formula  space group  functional  onset of direct absorption at 1 per μm [eV]
Ca2TeO5  C2/c  ML-r2SCAN shifted to the HSE06 gap  4.84
NaZn₂GaO₄ (sodium zinc gallium oxide)  I4̄2m, no. 121  ML-r2SCAN+rVV10 shifted to the HSE06 gap  3.27
Rb-Na-Ag-Bi compound RbNa₂Ag₃Bi₂  C2/c, no. 15  ML-r2SCAN+rVV10 shifted to the HSE06 gap  0.98
RbTaOBr₄  P1̄, no. 2  ML-r2SCAN+rVV10 shifted to the HSE06 gap  3.30
BaPtF6  R-3  ML-r2SCAN shifted to the HSE06 gap  5.13
Rb2CdBr4  Pnma  ML-r2SCAN+rVV10 shifted to the HSE06 gap  4.48
spinel CdSc₂S₄  -  ML-r2SCAN shifted to the HSE06 gap  2.29
C₁₆H₂₀P₂  P2₁/c, no. 14  ML-r2SCAN+rVV10 shifted to the HSE06 gap  4.26
LiBeN  P21/c  ML-r2SCAN shifted to the HSE06 gap  4.40
SrCaCd2H8  I-4m2  ML-r2SCAN shifted to the HSE06 gap  4.36
K₂NaBiF₆ (potassium sodium bismuth fluoride)  Fm3̄m, no. 225  ML-r2SCAN shifted to the HSE06 gap  6.46
O₂₈H₂₈CuN₁₄  P1̄, no. 2  ML-r2SCAN+rVV10 shifted to the HSE06 gap  4.67